# Surrogate-model predictions for materials that may not exist (not first-principles results)

1. In(101) on Ca-ended CaSnO3(010) (orthorhombic perovskite structure): ML-r²SCAN+rVV10 (remark: this method failed a lab check) work of separation W_sep 0.71 J m-2
2. FeCr2N3(100) slab (C2/m, #12), from the bulk band edges: ML-DFT-HSE06 E_vac − E_VBM 4.85 eV